compound	space group	functional	remark	top optical phonon [cm-1]
SiPO2	Ibam, orthorhombic	ML-r2SCAN+U	without LO-TO splitting	1090